Pt2 Si1 Ti1 in Fm3̄m, cubic
functional: ML-r²SCAN, quasi-harmonic to first order
direction-averaged linear expansion coefficient αL(300 K) computed with the r2SCAN functional: 12.9 ppm/K

non-crystalline Ni–Mo–Si–P (41 at.% Ni, 26 at.% Mo, 19 at.% Si and 14 at.% P)
functional: ML-r²SCAN
remark: a learned potential made the glass
per-atom formation energy: -0.32 eV atom⁻¹